Surrogate-model predictions

compound; method; remark; work of separation (WoS) [J m⁻²]
CoSn (0001) (P6/mmm) on top of CaH2 (001) (Pnma); surrogate r²SCAN+rVV10; this method failed a lab check: work of separation; 1.47
Ni2B (101) (I4/mcm) on top of Ho (0001) (P63/mmc); surrogate r²SCAN+rVV10; -; 4.18
VNi3 (101) (I4/mmm) on top of Al (110) (Fm-3m); surrogate r²SCAN+rVV10; -; 5.05
Pnma Nb2C(201) on P42/mmc PtS(110); surrogate r²SCAN+rVV10; this method failed a lab check: work of separation; 3.48
NbC (100) (Fm-3m) on top of Lu2Si2O7 (010) (C2/m); surrogate r²SCAN+rVV10; this method failed a lab check: work of separation; 1.34
Cmcm CrB(111) on P6/mmm CoSn(20-21); surrogate r²SCAN+rVV10; -; 3.31
W2C (010) (Pbcn) on top of Ta5Ge3 (110) (I4/mcm); surrogate r²SCAN+rVV10; -; 5.46
CoPt (001) (P4/mmm) on top of Pt2Si3 (10-10) (P63/mmc); surrogate r²SCAN+rVV10; -; 4.01
Cr5B3 (112) (I4/mcm) on top of RuAl (111) (Pm-3m); surrogate r²SCAN+rVV10; -; 5.38
P4/nmm ZrS(001) on I41/amd In2S3(001); surrogate r²SCAN+rVV10; this method failed a lab check: work of separation; 0.47
YInO3 (10-10) (P63cm) on top of InGaSb2 (001) (P-4m2) [zincblende (100)]; surrogate r²SCAN+rVV10; -; 1.19
Ba2ZnN2 (101) (I4/mmm) on top of PdS (001) (P42/m); surrogate r²SCAN+rVV10; -; 1.64